Machine-learning estimates for real and hypothetical materials (not calculations).

With ML-HSE06 + spin-orbit coupling, we obtain for the junction between In₀.₁₈₇₅Al₀.₁₂₅Ga₀.₆₈₇₅As₀.₆₈₇₅P₀.₃₁₂₅ and AlAs₁₋ₓPₓ (x = 0.25), strained to InP (001) (remark: this method failed a lab check) a band offset CBM(AlAs₀.₇₅P₀.₂₅) − CBM(In₀.₁₈₇₅Al₀.₁₂₅Ga₀.₆₈₇₅As₀.₆₈₇₅P₀.₃₁₂₅) of 0.11 eV.
With ML-r2SCAN, we obtain for ZnScO [P-3] a rigidity modulus of 39.0 GPa.
Calculations on amorphous Ta₁₂.₈Si₁₀.₃Hf₈.₁O₆₈.₈ with ML-r²SCAN+rVV10 (remark: a learned potential made the glass) yield a Young modulus of 85 GPa.
Calculations on Ag1 Sn1 Te4 [P2/m, No. 10] with ML-r²SCAN+rVV10 yield an estimated band-gap energy of 0.00 eV.
With ML-r²SCAN+rVV10, we obtain for TaS₂ (0001) on top of Sr₂Si (100) (remark: this method failed a lab check) an interface separation energy of 1.57 J/m2.
With ML-r2SCAN, we obtain for Bi3 O9 Ta1 Ti1 [P2₁, No. 4] an estimated band-gap energy of 3.12 eV.
With ML-HSE06, we obtain for O32 Sn1 Ti1 W7 Y7 [P1, No. 1] an estimated band-gap energy of 1.55 eV.
Calculations on Cr1 F6 Ra1 [P1, No. 1] with ML-r²SCAN+U yield a me* of 29 mₑ.
With ML-r²SCAN+rVV10 with HSE06 band edges, we obtain for Ge at the Sb position in K1 Sb1 [P2₁/c, No. 14] (at the allowed chemical potentials that minimize its formation energy) (remark: further charges may be stable) a formation energy (EF = Eg/2) of 0.52 eV.
Calculations on the (100) surface of Au4 S7 Zn1 [Pmn2₁, No. 31] with ML-r2SCAN yield a surface energy per unit area of 0.18 J/m2.
With ML-r²SCAN+rVV10, we obtain for C₄H₄KN₃O₅ [P2₁/c, No. 14] a me* of 7.6 mₑ.
With ML-r2SCAN, we obtain for a Sr₃Ca gate on amorphous HfO₂, with 4.5 interfacial O atoms per nm² (remark: a learned potential made the glass; this method failed a lab check) an eWF of 3.32 eV.